Estimates for ideal, clean interfaces

{"formula": "cubic BaMoO3(111)/hexagonal BaNiO3(10-10) junction", "xc": "estimated r²SCAN+rVV10", "remark": "this method failed a lab check: work of separation", "separation work [J m⁻²]": 3.6}